Machine-learning estimates, not calculations

ML-estimated r2SCAN+rVV10 predicts that Pt(100) covered by Zr₅Si₃(10-10) has an interfacial work of separation of 5.84 J/m².